crystal	symmetry	functional	elastic constant (C12) [GPa]
AlYSe3	C2/m	ML-r²SCAN+rVV10	26
Ba7CaMg8Ag2	Pmma	ML-r²SCAN	13
Zn6PtCa	P-6m2	ML-r²SCAN	71
Sn4Ag3CeIn2	C2/c	ML-r²SCAN	45
Mn2Y2O5	I213	ML-PBEsol+U	98
ordered TiIn0.5Ga0.5	P4/mmm	ML-r²SCAN	63
Al3ZnPt2Zr2	Cm	ML-r²SCAN	98
Al3SbW3O16	Cmce	ML-r²SCAN	69
CaCu3AsAu3	P4/mmm	ML-r²SCAN	65
CuPd2Ni	P4/mmm	ML-r²SCAN	119
LuPmTeO6	P-31c	ML-r²SCAN	129
AuTi5	Cmmm	ML-r²SCAN	96
Ni3Cr2	I4/mmm	ML-r²SCAN	96
Ag2CuSc	Cmcm	ML-r²SCAN	81
La3MnBa4O12	Im-3m	ML-r²SCAN+U	69
C5H16NO5As	P-1	ML-r²SCAN+rVV10	12
Ta2O3	R-3	ML-r²SCAN	128
UCoSrS3	P21/m	ML-r²SCAN	33
SnMnLiO4	Imma	ML-r²SCAN+U	74
AuSr3	Cmcm	ML-r²SCAN	15
YTi2Ga3	P4/mmm	ML-r²SCAN	79
Zr5YTe4	C2/m	ML-r²SCAN	58
RhNi9FeTa	P4/mmm	ML-r²SCAN	181
Zn2TiRh4Pd	P4/nmm	ML-r²SCAN	123
Mg4VPd15	P4/mmm	ML-r²SCAN	134
Ag3Pb8As	C222	ML-r²SCAN	33
ScNbRh6	P-6m2	ML-r²SCAN	160
ZrZnBa2S5	Cmc21	ML-r²SCAN+rVV10	31
ZnIn2AgB2S7	I-42m	ML-r²SCAN	48
La2SrO4	I4/mmm	ML-r²SCAN	60
Al2MoZr6	P-62m	ML-r²SCAN	81
Bi2ZnTi6	P-62m	ML-r²SCAN	81